Estimated by a model fitted to DFT

With ML-estimated r2SCAN+rVV10, we obtain for cubic CaF2(111) covered by cubic Pt(110) (remark: this method failed a lab check: work of separation) a work of separation per unit area of 0.5 J/m².

With ML-estimated r2SCAN+rVV10, we obtain for hexagonal PtSn(10-11) covered by orthorhombic AuSn4(010) a work of separation per unit area of 2 J/m².

Calculations on rhombohedral LiPb(01-12) covered by hexagonal Zr5Si3(10-10) with ML-estimated r2SCAN+rVV10 yield a work of separation per unit area of 2.1 J/m².

With ML-estimated r2SCAN+rVV10, we obtain for orthorhombic PdGe(011) covered by tetragonal BaNb4O6(001) a work of separation per unit area of 1.1 J/m².

Calculations on cubic RuAl(100) covered by orthorhombic Pd7Se4(100) with ML-estimated r2SCAN+rVV10 yield a work of separation per unit area of 3.6 J/m².

Calculations on monoclinic LiTa3O8(110) covered by cubic MgAg(100) with ML-estimated r2SCAN+rVV10 (remark: this method failed a lab check: work of separation) yield a work of separation per unit area of 1 J/m².

Calculations on hexagonal Zr(0001) covered by rhombohedral PtCoO2(11-20) with ML-estimated r2SCAN+rVV10 yield a work of separation per unit area of 4.9 J/m².

Calculations on P6/mmm ScB2(0001) on Fm-3m ScB12(111) with ML-estimated r2SCAN+rVV10 yield a work of separation per unit area of 7.5 J/m².

With ML-estimated r2SCAN+rVV10, we obtain for rhombohedral KErTe2(10-11) covered by cubic KCl(100) a work of separation per unit area of 0.2 J/m².

Calculations on orthorhombic W2C(010) covered by tetragonal CoPt(001) with ML-estimated r2SCAN+rVV10 yield a work of separation per unit area of 5.1 J/m².

Calculations on Pm-3m ScAl3(111) on F-43m ZnSe(110) with ML-estimated r2SCAN+rVV10 (remark: this method failed a lab check: work of separation) yield a work of separation per unit area of 1 J/m².

Calculations on tetragonal InBi(001) covered by cubic GdSb(100) with ML-estimated r2SCAN+rVV10 yield a work of separation per unit area of 0.6 J/m².

Calculations on hexagonal TaB2(10-12) covered by orthorhombic Nb2C(201) with ML-estimated r2SCAN+rVV10 yield a work of separation per unit area of 4.2 J/m².

Calculations on hexagonal WC(10-11) covered by trigonal Co2AlSi2(01-11) with ML-estimated r2SCAN+rVV10 yield a work of separation per unit area of 4.2 J/m².